Approximate values from a learned model (not first-principles results).

- amorphous Si91Ti9 oxynitride with 24% N: ML-DFT (r2SCAN) (remark: a learned potential made the glass) formation energy per atom (ΔEf) -2.40 eV/atom
- a-As0.56Sb0.19Se0.25: ML-r2SCAN+D3 (remark: a learned potential made the glass) formation energy per atom (ΔEf) 0.04 eV/atom
- amorphous Sb44Se56: ML-r2SCAN+D3 (remark: a learned potential made the glass) formation energy per atom (ΔEf) -0.17 eV/atom
- a-Pa0.17Sb0.19S0.64: ML-r2SCAN+D3 (remark: a learned potential made the glass) formation energy per atom (ΔEf) -0.72 eV/atom
- a-Pb0.07Se0.66S0.27: ML-r2SCAN+D3 (remark: a learned potential made the glass) formation energy per atom (ΔEf) 0.04 eV/atom
- amorphous silicon aluminum oxynitride (Al/(Si+Al) = 0.1, N/(N+O) = 0.28): ML-DFT (r2SCAN) (remark: a learned potential made the glass) formation energy per atom (ΔEf) -2.31 eV/atom
- amorphous tantalum silicon oxynitride (Si/(Ta+Si) = 0.44, N/(N+O) = 0.33): ML-DFT (r2SCAN) (remark: a learned potential made the glass) formation energy per atom (ΔEf) -2.20 eV/atom
- amorphous germanium scandium oxynitride (Sc/(Ge+Sc) = 0.15, N/(N+O) = 0.09): ML-DFT (r2SCAN) (remark: a learned potential made the glass) formation energy per atom (ΔEf) -2.13 eV/atom
- amorphous magnesium silicon oxynitride (Si/(Mg+Si) = 0.39, N/(N+O) = 0.32): ML-DFT (r2SCAN) (remark: a learned potential made the glass) formation energy per atom (ΔEf) -2.28 eV/atom
- a-Ga0.14S0.86: ML-r2SCAN+D3 (remark: a learned potential made the glass) formation energy per atom (ΔEf) -0.13 eV/atom
- amorphous Si9Sb5Te70Se16: ML-r2SCAN+D3 (remark: a learned potential made the glass) formation energy per atom (ΔEf) 0.02 eV/atom
- a-Ge0.11Sb0.11Te0.64Se0.14: ML-r2SCAN+D3 (remark: a learned potential made the glass) formation energy per atom (ΔEf) 0.02 eV/atom
- a-Ga0.15Si0.24Te0.32Se0.29: ML-r2SCAN+D3 (remark: a learned potential made the glass) formation energy per atom (ΔEf) -0.24 eV/atom
- amorphous aluminum scandium oxynitride (Sc/(Al+Sc) = 0.09, N/(N+O) = 0.12): ML-DFT (r2SCAN) (remark: a learned potential made the glass) formation energy per atom (ΔEf) -2.90 eV/atom
- amorphous Ga29S47Te24: ML-r2SCAN+D3 (remark: a learned potential made the glass) formation energy per atom (ΔEf) -0.41 eV/atom
- amorphous As29Sb11Se60: ML-r2SCAN+D3 (remark: a learned potential made the glass) formation energy per atom (ΔEf) -0.06 eV/atom